Estimated by a model fitted to DFT

Crystal; Symmetry; System; Theory; Remark; Result
diamond cubic Si; -; P_Si-Cu_i pair; ML-predicted HSE06; shallow levels aren't counted; +1/0 transition level relative to the CBM (downward) 0.4 eV
anatase TiO2; I41/amd; substitutional Sb on the Ti sublattice next to interstitial N; ML-predicted HSE06; shallow levels aren't counted; transition level below conduction band (+6/+4) 2.28 eV
monoclinic HfO2; P21/c; F_O-Na_i complex; ML-HSE06; shallow levels aren't counted; distance of the +2/0 level below the conduction band 0.61 eV
wurtzite AlN; -; Y at an Al site next to a Fe atom at an interstitial site; ML-HSE06; shallow levels aren't counted; energy of the 0/-1 transition below the conduction band bottom 0.01 eV
bulk 2H-MoS2; -; 1NN complex of Si occupying one S site with Ti occupying one Mo site; surrogate HSE06; shallow levels aren't counted; CBM-referenced depth of ε(+1/0) 1.34 eV
θ-Al2O3; -; Nb at an Al site paired with a Cu_i interstitial; ML-estimated HSE06; shallow levels aren't counted; energy of the +4/+3 transition below the conduction band bottom 5.15 eV
A-type La2O3; -; Be atom at an interstitial site beside a F atom occupying an O site; ML-predicted HSE06; shallow levels aren't counted; depth of the +3/+1 level below the CBM 1.54 eV
4H-SiC; -; complex of Cl at an interstitial site and Si occupying one C site at nearest-neighbour separation; ML-estimated HSE06; shallow levels aren't counted; ε(+3/+2) measured down from the conduction band edge 2.79 eV
HfZrO4; Pc; extra Cr atom between lattice sites adjacent to substitutional Si on the Hf site, an ordered alloy; ML-HSE06; shallow levels aren't counted; CBM-referenced depth of ε(+4/+3) 3.99 eV
wurtzite BeO; -; nearest-neighbor pair of yttrium in place of one beryllium atom and a La_Be substitution; estimated HSE06; shallow levels aren't counted; distance of the -1/-2 level below the conduction band 1.02 eV
hafnon, HfSiO4; -; complex of Zr replacing a Hf atom and interstitial Na; ML-HSE06; shallow levels aren't counted; charge transition level (+1/0) below the conduction band minimum 1.77 eV
β-Ga2O3; C2/m; N_O-Sn_Ga complex; estimated HSE06; shallow levels aren't counted; E_C − ε(+5/+2) 3.63 eV
diamond-cubic germanium; Fd3̄m, cubic; Si at a substitutional site paired with an interstitial vanadium atom; ML-HSE06; shallow levels aren't counted; (2+/1+) charge transition level below the CBM 0.55 eV
zinc-blende BAs; -; Mo_B-V_As complex; ML-predicted HSE06; shallow levels aren't counted; +1/0 level below the conduction band minimum 0.91 eV
monoclinic ZrO2; -; Si_Zr-Li_i complex; estimated HSE06; shallow levels aren't counted; depth of the +1/-1 level below the CBM 0.66 eV
zinc-blende SiGe; F-43m; C on Si's site next to interstitial vanadium (V, which isn't a vacancy), an ordered alloy; surrogate DFT-HSE06; shallow levels aren't counted; transition level below conduction band (+2/+1) 0.86 eV